Surrogate-model predictions for possibly hypothetical materials:

With ML-r²SCAN, we obtain for the crystalline Re3YN4/a-Al2O3 interface, with 4.5 O/nm² at the interface (remark: a learned potential made the glass) a unrelaxed work of separation of 3.3 J/m².